Surrogate-model predictions

[ML-predicted r2SCAN+rVV10] CaPdF₆ (01-12) (R-3) with a Co (0001) (P6₃/mmc) overlayer (remark: this method failed a lab check: work of separation): work of separation W_sep = 2.17 J m⁻²
[ML-predicted r2SCAN+rVV10] Pb₂OClF (001) (Cmme) with a SrHBr (001) (P4/nmm) overlayer: work of separation W_sep = 0.49 J m⁻²
[ML-predicted r2SCAN+rVV10] Sc(0001) on ReB2(10−10) (rhenium diboride structure) (remark: this method has passed no lab check, and failed one on pairs that react): work of separation W_sep = 5 J m⁻²
[ML-predicted r2SCAN+rVV10] InSb (111)A (F-43m) with a RuB₂ (100) (Pmmn) overlayer (remark: this method failed a lab check: work of separation): work of separation W_sep = 1.62 J m⁻²
[ML-predicted r2SCAN+rVV10] Cmcm LaRh(010) on P4/mmm TiAl(101): work of separation W_sep = 2.31 J m⁻²
[ML-predicted r2SCAN+rVV10] HfZrO₄ (001) (P-1) [baddeleyite (001)] with a MgS (100) (Fm-3m) overlayer: work of separation W_sep = 1.77 J m⁻²
[ML-predicted r2SCAN+rVV10] HgPo (110) (Fm-3m) with a CoPt (101) (P4/mmm) overlayer: work of separation W_sep = 2.08 J m⁻²
[ML-predicted r2SCAN+rVV10] W(110) on TiSi2(111) (C49 structure) (remark: this method has passed no lab check, and failed one on pairs that react): work of separation W_sep = 4.28 J m⁻²
[ML-predicted r2SCAN+rVV10] YB₆ (110) (Pm-3m) with a LiPd (0001) (P-6m2) overlayer: work of separation W_sep = 2.64 J m⁻²
[ML-predicted r2SCAN+rVV10] TlSe (100) (I4/mcm) with a PbBr₂ (001) (Pnma) overlayer: work of separation W_sep = 0.33 J m⁻²
[ML-predicted r2SCAN+rVV10] Ru (0001) (P6₃/mmc) with a Sr (10-10) (P6₃/mmc) overlayer: work of separation W_sep = 2.44 J m⁻²
[ML-predicted r2SCAN+rVV10] CsGeI₃ (11-20) (R3m) with a LaLuO₃ (100) (Pnma) overlayer: work of separation W_sep = 0.45 J m⁻²
[ML-predicted r2SCAN+rVV10] BaZnF₄ (010) (Cmc2₁) with a Cu₂ZnSiTe₄ (110) (I-42m) overlayer: work of separation W_sep = 0.37 J m⁻²
[ML-predicted r2SCAN+rVV10] Nb (110) (Im-3m) with a LaZn₅ (10-10) (P6/mmm) overlayer: work of separation W_sep = 3.08 J m⁻²
[ML-predicted r2SCAN+rVV10] Pm-3m LiTl(110) on Pbcn CaB2O4(001) (remark: this method failed a lab check: work of separation): work of separation W_sep = 0.54 J m⁻²
[ML-predicted r2SCAN+rVV10] Sr₃SnO (100) (Pm-3m) with a CoPt (100) (P4/mmm) overlayer: work of separation W_sep = 2.71 J m⁻²
[ML-predicted r2SCAN+rVV10] Ni₂In₃ (10-10) (P-3m1) with a LaMg (110) (Pm-3m) overlayer: work of separation W_sep = 2.37 J m⁻²
[ML-predicted r2SCAN+rVV10] BaTiO₃ (100) (P4mm) with a RhTe (10-10) (P6₃/mmc) overlayer (remark: this method failed a lab check: work of separation): work of separation W_sep = 0.48 J m⁻²
[ML-predicted r2SCAN+rVV10] Ta₄AlC₃ (0001) (P6₃/mmc) with a LaRh₂ (100) (Fd-3m) overlayer: work of separation W_sep = 4.1 J m⁻²
[ML-predicted r2SCAN+rVV10] Cu₂HgSiTe₄ (001) (I-42m) with a BaO₂ (001) (I4/mmm) overlayer: work of separation W_sep = 0.43 J m⁻²
[ML-predicted r2SCAN+rVV10] La₂O₂Te (103) (I4/mmm) with a CdZnTe₂ (100) (P-4m2) [zincblende (110)] overlayer: work of separation W_sep = 0.59 J m⁻²
[ML-predicted r2SCAN+rVV10] P63/mmc Ti(10-10) on Fm-3m Au(110): work of separation W_sep = 4.09 J m⁻²
[ML-predicted r2SCAN+rVV10] Pm-3m SrHg(110) on R-3m Bi(01-12): work of separation W_sep = 1.22 J m⁻²
[ML-predicted r2SCAN+rVV10] Pm-3m VRh3(110) on I-42d CuGaS2(103) (remark: this method failed a lab check: work of separation): work of separation W_sep = 2.85 J m⁻²
[ML-predicted r2SCAN+rVV10] NaLuS₂ (0001) (R-3m) with a Nb₂Se₃ (10-1) (P2₁/m) overlayer (remark: this method failed a lab check: work of separation): work of separation W_sep = 0.36 J m⁻²
[ML-predicted r2SCAN+rVV10] Li₃As (10-11) (P6₃/mmc) with a CaSe (100) (Fm-3m) overlayer: work of separation W_sep = 0.82 J m⁻²
[ML-predicted r2SCAN+rVV10] YCu₅ (10-10) (P6/mmm) with a NbRh₃ (100) (Pm-3m) overlayer: work of separation W_sep = 3.91 J m⁻²
[ML-predicted r2SCAN+rVV10] Ca₄P₂O (001) (I4/mmm) with a Mo₅Si₃ (100) (I4/mcm) overlayer (remark: this method failed a lab check: work of separation): work of separation W_sep = 2.07 J m⁻²
[ML-predicted r2SCAN+rVV10] Pnma SrRuO3(010) on P63/mcm Hf5Al3N(10-10): work of separation W_sep = 4.23 J m⁻²
[ML-predicted r2SCAN+rVV10] Pm-3m FeRh(110) on Fddd Ag2SeO4(011) (remark: this method failed a lab check: work of separation): work of separation W_sep = 1.82 J m⁻²
[ML-predicted r2SCAN+rVV10] Mo (110) (Im-3m) with a PtSi (011) (Pnma) overlayer: work of separation W_sep = 3.8 J m⁻²
[ML-predicted r2SCAN+rVV10] CaIn₂P₂ (0001) (P6₃/mmc) with a HoN (100) (Fm-3m) overlayer: work of separation W_sep = 1.2 J m⁻²